Properties predicted by machine learning for real and hypothetical materials (not simulated directly):

compound; space group; case; method; remark; result
ordered Cd0.25Zn0.75Se; P-4m2; In substitutional on Cd, in the growth that favours it most; ML-r²SCAN+rVV10 with HSE06 band edges; further charges may be stable; E_form (EF at midgap) -0.18 eV
amorphous Y0.76Ti0.24Ox; -; -; ML-r²SCAN+rVV10; a learned potential made the glass; dens. 4.92 g/cm³
CuPd(110) on top of Y2Si2O7(110); -; -; ML-r²SCAN+rVV10 with HSE06 band edges; -; n-type SBH 2.90 eV
BiMnHfO6; P4_2nm; at 300 K; ML-r²SCAN+U; -; phonon thermal conductivity of the isotopically pure crystal 5.1 W m⁻¹ K⁻¹
Mn4Pt9Rh3; P-6m2; -; ML-HSE06; -; predicted band gap 0.00 eV
Ti3AlGe(3 1 0) surface; Pm-3m; -; ML-r2SCAN; -; specific surface energy 1.72 J/m2
Ca2Au7Zn; P-4m2; -; ML-r2SCAN; -; formation enthalpy -0.48 eV atom⁻¹
Er2NiSi3(1 1 1) surface; Fmmm; -; ML-RPBE; -; RPBE ΔE_ads(*H) -0.31 eV
Zr6CO2; P-31m; -; ML-r2SCAN; -; plasma energy ħω_p 2.59 eV
InAlN (In content 12.5%)/AlGaN (Al content 6.25%) heterostructure on Al0.1875Ga0.8125N(0001); -; -; ML-HSE06 + SOC; this method failed a lab check; ΔEc (second layer relative to the first layer) -0.56 eV
amorphous Ge0.57Te0.43; -; -; ML-r²SCAN+D3; a learned potential made the glass; E_form 0.07 eV atom⁻¹
CsHf2Cd2Ag3Se2S6; P-1; -; ML-r2SCAN; -; electronic contribution to the dielectric constant from r2SCAN 6.33
amorphous GeSiOx (Ge:Si = 83:17); -; -; ML-r²SCAN+rVV10; a learned potential made the glass; Young's modulus of elasticity 46.3 GPa
amorphous Se0.71In0.12Sb0.1Te0.07; -; -; ML-r²SCAN+rVV10; a learned potential made the glass; dens. 5.03 g/cm³
V4Zn3Pd2Ru9; P-3m1; -; ML-r2SCAN; -; formation enthalpy -0.23 eV atom⁻¹
CrRu2F6; C2/c; -; ML-r²SCAN+U+rVV10; -; conduction-band effective mass 6.6 m_e